Machine-learning estimates, not calculations

## Pm-3m HoRh(110) on P-3m1 MgBe2N2(10-11)
estimated r²SCAN+rVV10 results
remark: this method failed a lab check: work of separation
work of interfacial separation: 1.33 J/m^2